Machine-learning estimates, not calculations

Interstitial H next to interstitial Li in HfO2 in Pca21 was studied in estimated HSE06 hybrid DFT (remark: shallow levels aren't counted), where its charge-state transition level (+2/0) referenced to the VBM equals 3.82 eV.